Estimated by a model fitted to DFT

film of Cr3Si(110) on Nb5Ge3(110) by ML-estimated r2SCAN+rVV10 => separation work 5.28 J/m^2
film of Ta6S(001) on IrO2(100) by ML-estimated r2SCAN+rVV10 => separation work 6.05 J/m^2
La(111)/baddeleyite-structured ZrO2(001) by ML-estimated r2SCAN+rVV10 (remark: this method failed a lab check: a work of adhesion's change between two substrates) => ideal work of separation (W_sep) 1.87 J/m^2
P3121 IrGe4(10-10) on Im-3m W(100) by ML-estimated r2SCAN+rVV10 => separation work 4.05 J/m^2
film of LaH2(111) on NdMg2(111) by ML-estimated r2SCAN+rVV10 => separation work 1.29 J/m^2
P-6m2 GaSe(0001) on P21/m HfS3(001) by ML-estimated r2SCAN+rVV10 => separation work 0.24 J/m^2
Pnma TiSi(110) on Pm-3m BaZrO3(110) by ML-estimated r2SCAN+rVV10 (remark: this method failed a lab check: work of separation) => separation work 1.85 J/m^2
film of LaCuOSe(102) on BaZrO3(110) by ML-estimated r2SCAN+rVV10 => separation work 1.28 J/m^2
film of Co2MnSi(111) on BiI3(0001) by ML-estimated r2SCAN+rVV10 (remark: this method failed a lab check: work of separation) => separation work 1.07 J/m^2
film of Ti2InN(10-10) on TaN(10-10) [P-6m2] by ML-estimated r2SCAN+rVV10 => separation work 2.11 J/m^2
film of Ir3Si(101) on Nb6C5(11-1) by ML-estimated r2SCAN+rVV10 => separation work 4.09 J/m^2
film of PtGe(001) on TiC(100) by ML-estimated r2SCAN+rVV10 => separation work 2.25 J/m^2
film of InSb(100) on AgAlTe2(101) by ML-estimated r2SCAN+rVV10 => separation work 0.56 J/m^2
film of CoB(001) on Ti2AlN(0001) by ML-estimated r2SCAN+rVV10 => separation work 6.4 J/m^2
I4/mmm Gd2BiO2(101) on Pm-3n Nb3Au(100) by ML-estimated r2SCAN+rVV10 => separation work 2.53 J/m^2
film of NdTe(100) on GaSb(110) by ML-estimated r2SCAN+rVV10 (remark: this method failed a lab check: work of separation) => separation work 0.84 J/m^2